Properties predicted by machine learning (not simulated directly):

compound, symmetry, case, method, remark, result
TaS4, P4/mcc, (211) surface, ML-r2SCAN meta-GGA, -, specific surface energy 0.13 J/m^2
Ti3AlC2 contact on CdSe (10-10), -, -, ML-r2SCAN meta-GGA, -, energy per unit interface area -1.38 J/m^2
HfAlGaPd3, Ima2, -, ML-r2SCAN meta-GGA, -, rigidity modulus 61 GPa
GdCu2O4, C2/c, -, ML-r2SCAN meta-GGA, -, static dielectric constant ε0 14.2
LaIn5GaPt2Au12, P21/m, -, ML-r2SCAN meta-GGA, -, rigidity modulus 23.3 GPa
CoGaSn2Sb3, Cm, -, ML-HSE06 hybrid DFT, -, estimated electronic band gap 0.00 eV
Bi2SnS4, Pnma, "(001) surface, from the bulk band edges", ML-r2SCAN+rVV10, -, ionisation energy 5.63 eV
Os3Al2Sn4(10-10) surface, P-3m1, -, ML-r2SCAN meta-GGA, -, r2SCAN-calculated oxygen adsorption energy ΔE_O -0.69 eV
Rh(111) on MgTiO3(10−14) (ilmenite structure), -, -, ML-r2SCAN+rVV10 with HSE06 band edges, -, φBn 1.54 eV
cubic CaS (100)/tetragonal Cu2ZnSnSe4 (100) junction, -, -, ML-r2SCAN+rVV10, this method failed a lab check, work of separation 0.29 J/m^2
NiInF5, C2/c, -, ML-r2SCAN meta-GGA, -, effective mass of holes 9.0 m0
SrAl2S4, Fddd, "Cl_S, at the allowed chemical potentials that minimize its formation energy", ML-r2SCAN with HSE06 band edges, further charges may be stable, formation energy with the Fermi level at midgap 0.66 eV
K5Sm4Si4O16F, I-4, V_F, ML-DD-RSH-CAM, further charges may be stable; 4f levels left out, (0/1-) thermodynamic transition level above the valence band edge 7.28 eV
Sr2SnO4, Pbam, -, "ML-HSE06 with spin-orbit coupling where it matters, over all directions", -, effective mass of electrons 0.38 m0
Fe2PdZn3, P4mm, -, ML-r2SCAN meta-GGA, -, estimated electronic band gap 0.00 eV
cubic BiMn7O12, -, -, ML-r2SCAN meta-GGA, -, rigidity modulus 79 GPa
a-Si0.59La0.22Y0.16Ba0.03O1.78, -, -, ML-r2SCAN meta-GGA, a learned potential made the glass, ΔE_form -3.27 eV/atom
ZrPd5, P6/mmm, -, ML-r2SCAN meta-GGA, -, intrinsic resistivity at 300 K 27.3 μΩ cm
Cs3MnNi2Hg3O6, Aea2, at a temperature of 300 K, ML-r2SCAN+U, -, isotopically pure κph 0.67 W/mK
In, Fm-3m, dilute solid solution of sulfur, ML-r2SCAN meta-GGA, -, E_sol relative to the pure solute element 0.21 eV
AgBi2As, P4mm, -, ML-r2SCAN meta-GGA, -, bulk modulus B 45.7 GPa
NaPbInF6, P42nm, -, ML-r2SCAN meta-GGA, -, effective mass of electrons 1.41 m0
interface of In0.0625Ga0.9375As0.5625Sb0.4375 with Cd0.1875Mg0.8125S0.125Se0.875 grown on InP(001), -, -, ML-HSE06+SOC, this method failed a lab check, ΔEv (first layer relative to the second layer) 2.02 eV
orthorhombic Cu2ZnSiS4 (010) on a cubic InP (100) substrate, -, -, ML-r2SCAN+rVV10 with HSE06 band edges, -, ΔEv (film relative to the substrate) -0.65 eV